# Values estimated by a neural network for materials that may not exist (not calculations)

When the β-Al0.5In0.25Ga1.25O3/β-Al1.25In0.5Ga0.25O3 heterojunction, coherently strained to (001)-oriented β-Al0.25Ga1.75O3 is calculated with an ML model of a dielectric-dependent hybrid + spin-orbit coupling (remark: this method failed a lab check), the conduction band offset E_c(β-Al1.25In0.5Ga0.25O3) − E_c(β-Al0.5In0.25Ga1.25O3) is 0.2 eV.

We ran an ML model of a dielectric-dependent hybrid + spin-orbit coupling on the SrSn0.25Zr0.75O3/LaScO3 heterojunction, coherently strained to (001)-oriented YLuO3 (remark: this method failed a lab check) and found that its conduction band offset E_c(LaScO3) − E_c(SrZr0.75Sn0.25O3) is 0.5 eV.

When Sr0.5Ca0.5Zr0.75Hf0.25O3/PbTiO3 on Ba0.5Pb0.5TiO3(001) is calculated with an ML model of a dielectric-dependent hybrid + spin-orbit coupling (remark: this method failed a lab check), the conduction band offset E_c(PbTiO3) − E_c(Sr0.5Ca0.5Zr0.75Hf0.25O3) is -2.1 eV.

We ran an ML model of a dielectric-dependent hybrid + spin-orbit coupling on the PbSnO3/Sr0.5Ba0.5ZrO3 heterojunction, coherently strained to (001)-oriented BiYO3 (remark: this method failed a lab check) and found that its conduction band offset E_c(Ba0.5Sr0.5ZrO3) − E_c(PbSnO3) is 1.7 eV.

We ran an ML model of a dielectric-dependent hybrid + spin-orbit coupling on the LaScO3/LaLu0.25Sc0.75O3 heterojunction, coherently strained to (001)-oriented PrScO3 (remark: this method failed a lab check) and found that its conduction band offset E_c(LaSc0.75Lu0.25O3) − E_c(LaScO3) is 0.1 eV.

When the KNbO3/SrGe0.25Ti0.75O3 heterojunction, coherently strained to (001)-oriented SrTiO3 is calculated with an ML model of a dielectric-dependent hybrid + spin-orbit coupling (remark: this method failed a lab check), the conduction band offset E_c(SrTi0.75Ge0.25O3) − E_c(KNbO3) is 0.9 eV.

We ran an ML model of a dielectric-dependent hybrid + spin-orbit coupling on the β-In0.5Al0.5GaO3/β-AlGaO3 heterojunction, coherently strained to (010)-oriented β-Ga2O3 (remark: this method failed a lab check) and found that its conduction band offset E_c(β-AlGaO3) − E_c(β-Al0.5In0.5GaO3) is 1.2 eV.

We ran an ML model of a dielectric-dependent hybrid + spin-orbit coupling on the LaSc0.25Al0.75O3/Pb0.5Ba0.5TiO3 heterojunction, coherently strained to (001)-oriented KTaO3 (remark: this method failed a lab check) and found that its conduction band offset E_c(Ba0.5Pb0.5TiO3) − E_c(LaAl0.75Sc0.25O3) is -2.6 eV.

We ran an ML model of a dielectric-dependent hybrid + spin-orbit coupling on the KNbO3/SrSn0.5Zr0.5O3 heterojunction, coherently strained to (001)-oriented KTaO3 (remark: this method failed a lab check) and found that its conduction band offset E_c(SrZr0.5Sn0.5O3) − E_c(KNbO3) is 3.3 eV.

When β-Al0.75Ga1.25O3/β-Al0.25In0.25Ga1.5O3 on β-Al0.75Ga1.25O3(−201) is calculated with an ML model of a dielectric-dependent hybrid + spin-orbit coupling (remark: this method failed a lab check), the conduction band offset E_c(β-Al0.25In0.25Ga1.5O3) − E_c(β-Al0.75Ga1.25O3) is -0.5 eV.

We ran an ML model of a dielectric-dependent hybrid + spin-orbit coupling on NaSbO3/LaAl0.5Sc0.5O3 on Sr0.5Ca0.5TiO3(001) (remark: this method failed a lab check) and found that its conduction band offset E_c(LaAl0.5Sc0.5O3) − E_c(NaSbO3) is 3.6 eV.

We ran an ML model of a dielectric-dependent hybrid + spin-orbit coupling on the β-Al0.25In0.25Ga1.5O3/β-Al0.75In0.5Ga0.75O3 heterojunction, coherently strained to (−201)-oriented β-AlGaO3 (remark: this method failed a lab check) and found that its conduction band offset E_c(β-Al0.75In0.5Ga0.75O3) − E_c(β-Al0.25In0.25Ga1.5O3) is 0.0 eV.